Machine-learning estimates, not calculations

At the ML-HSE06 level, Sb on Sn's site next to Si on Sn's site in rutile SnO2 [P42/mnm] (remark: shallow levels aren't counted) shows a (2+/+) charge transition level below the CBM of 2.68 eV.

At the ML-estimated HSE06 level, a molybdenum–lithium defect pair (Mo_Hf–Li_i) in polar orthorhombic hafnium(IV) oxide [Pca21] (remark: shallow levels aren't counted) shows a (0/-) charge transition level below the CBM of 1.24 eV.

At the surrogate HSE06 level, an yttrium–vacancy defect pair (Y_Hf–V_Hf) in hafnium zirconate [Pc] (an ordered alloy) (remark: shallow levels aren't counted) shows a (+/0) charge transition level below the CBM of 4.84 eV.

According to surrogate HSE06, Au on Si's site next to B on Si's site in 4H-SiC [P63mc] (remark: shallow levels aren't counted) has a (0/-) charge transition level below the CBM of 2.44 eV.

At the surrogate HSE06 level, a beryllium–hydrogen defect pair (Be_i–H_i) in monoclinic zirconium(IV) oxide (remark: shallow levels aren't counted) shows a (3+/+) charge transition level below the CBM of 1.96 eV.

According to estimated HSE06, a tantalum–tellurium defect pair (Ta_Hf–Te_O) in zircon-type hafnium(IV) silicate (remark: shallow levels aren't counted) has a (+/0) charge transition level below the CBM of 2.55 eV.

At the surrogate HSE06 level, a sulfur–sodium defect pair (S_N–Na_i) in wurtzite aluminium nitride [P63mc] (remark: shallow levels aren't counted) shows a (2+/+) charge transition level below the CBM of 1.01 eV.

At the ML-estimated HSE06 level, a nickel–carbon defect pair (Ni_Mo–C_i) in 2H-moly disulfide [P63/mmc] (remark: shallow levels aren't counted) shows a (-/2-) charge transition level below the CBM of 0.03 eV.

According to ML-predicted HSE06, an iodine–manganese defect pair (I_O–Mn_i) in wurtzite zinc monoxide (remark: shallow levels aren't counted) has a (2+/+) charge transition level below the CBM of 0.95 eV.

At the ML-predicted HSE06 level, a phosphorus–fluorine defect pair (P_O–F_i) in low quartz (silicon(IV) oxide) (remark: shallow levels aren't counted) shows a (0/-) charge transition level below the CBM of 2.58 eV.

According to estimated HSE06, an oxygen–lithium defect pair (O_N–Li_i) in c-boron nitride (remark: shallow levels aren't counted) has a (2+/+) charge transition level below the CBM of 2.17 eV.

According to estimated HSE06, a gallium–titanium defect pair (Ga_As–Ti_Ga) in zinc-blende gallium monoarsenide (remark: shallow levels aren't counted) has a (0/-) charge transition level below the CBM of 0.9 eV.

At the ML-predicted HSE06 level, a calcium–fluorine defect pair (Ca_Ge–F_i) in rutile germanium(IV) oxide (remark: shallow levels aren't counted) shows a (+/0) charge transition level below the CBM of 3.35 eV.

According to estimated HSE06, C on P's site next to Na on In's site in zinc-blende InP [F-43m] (remark: shallow levels aren't counted) has a (2-/3-) charge transition level below the CBM of 0.28 eV.

According to ML-estimated HSE06, a calcium–nickel defect pair (Ca_Zn–Ni_i) in cubic zinc monoselenide (remark: shallow levels aren't counted) has a (+/0) charge transition level below the CBM of 1.37 eV.

At the ML-predicted HSE06 level, a vacancy–iron defect pair (V_O–Fe_i) in rutile titanium(IV) oxide (remark: shallow levels aren't counted) shows a (5+/4+) charge transition level below the CBM of 2.49 eV.

At the ML-predicted HSE06 level, P on Si's site next to interstitial Cr in diamond cubic Si [Fd-3m] (remark: shallow levels aren't counted) shows a (+/0) charge transition level below the CBM of 0.03 eV.

At the ML-estimated HSE06 level, Cu on W's site next to interstitial Fe in 2H-WS2 [P63/mmc] (remark: shallow levels aren't counted) shows a (0/-) charge transition level below the CBM of 1.1 eV.

At the ML-predicted HSE06 level, a fluorine–molybdenum defect pair (F_O–Mo_La) in hexagonal lanthanum sesquioxide [P-3m1] (remark: shallow levels aren't counted) shows a (4+/3+) charge transition level below the CBM of 3.14 eV.

According to surrogate HSE06, a hafnium–tungsten defect pair (Hf_Cu–W_Cu) in cuprite (red copper oxide) (remark: shallow levels aren't counted) has a (+/0) charge transition level below the CBM of 0.73 eV.

According to ML-estimated HSE06, a barium–manganese defect pair (Ba_Al–Mn_i) in sapphire (aluminum(III) oxide) (remark: shallow levels aren't counted) has a (0/-) charge transition level below the CBM of 2.17 eV.

At the surrogate HSE06 level, a sulfur–chromium defect pair (S_N–Cr_i) in hexagonal gallium mononitride (remark: shallow levels aren't counted) shows a (2+/+) charge transition level below the CBM of 1.16 eV.

According to estimated HSE06, a sulfur–potassium defect pair (S_Ge–K_i) in diamond-cubic germanium [Fd-3m] (remark: shallow levels aren't counted) has a (+/0) charge transition level below the CBM of 0.01 eV.

At the ML-HSE06 level, a carbon–nitrogen defect pair (C_Te–N_i) in sphalerite zinc telluride (remark: shallow levels aren't counted) shows a (-/2-) charge transition level below the CBM of 1 eV.